Properties predicted by machine learning for known or invented materials (not first-principles results).

At the ML-r2SCAN+U shifted to the HSE06 gap level, Ca2InO3At (space group P-1) shows a birefringence at 589 nm of 0.063.